Estimated by a model fitted to DFT

Compound  Symmetry  Case  Functional  Migration barrier [eV]
GaSb  F-43m  Au_i migration, zinc-blende, q=-1  ML-predicted r²SCAN  0.61
WS2  P63/mmc  Ta migration by the interstitial mechanism, bulk 2H, charge +1  estimated HSE06  1.38